monoclinic NiTeSe2 [P2_1, #4], vacant selenium site, growth conditions most conducive to defect formation by ML-r2SCAN with HSE06 band edges (remark: further charges may be stable) => formation energy with Fermi level in mid gap 1.2 eV
monoclinic ZnSnSbP [Cc, #9], oxygen substituting for phosphorus, growth conditions most conducive to defect formation by ML-r2SCAN+rVV10 with HSE06 band edges (remark: further charges may be stable) => formation energy with Fermi level in mid gap 2.0 eV
cubic ZnRh2Se4 [Fd-3m, #227], titanium substituting for zinc, growth conditions most conducive to defect formation by ML-r2SCAN with HSE06 band edges (remark: further charges may be stable) => formation energy with Fermi level in mid gap 1.1 eV
monoclinic Ba2SrWO6 [P2_1/c, #14], vacant strontium site, growth conditions most conducive to defect formation by ML-r2SCAN+rVV10 with HSE06 band edges (remark: further charges may be stable) => formation energy with Fermi level in mid gap 0.9 eV
Zn11HgAs12Se4S36 [P-1], Br on S's site, in the growth that favours it most by ML-r2SCAN+rVV10 with HSE06 band edges (remark: further charges may be stable) => formation energy with Fermi level in mid gap 1.1 eV
orthorhombic potassium hydrosulfide [Pnma, #62], vacant hydrogen site, growth conditions most conducive to defect formation by ML-r2SCAN with HSE06 band edges (remark: further charges may be stable) => formation energy with Fermi level in mid gap 0.8 eV
cubic barium indium niobate [Fm-3m, #225], boron interstitial, growth conditions most conducive to defect formation by ML-r2SCAN with HSE06 band edges (remark: further charges may be stable) => formation energy with Fermi level in mid gap 1.5 eV
monoclinic C12H13ClN2O3 [P2_1, #4], antisite hydrogen on the carbon sublattice, growth conditions most conducive to defect formation by ML-r2SCAN with HSE06 band edges (remark: further charges may be stable) => formation energy with Fermi level in mid gap 1.3 eV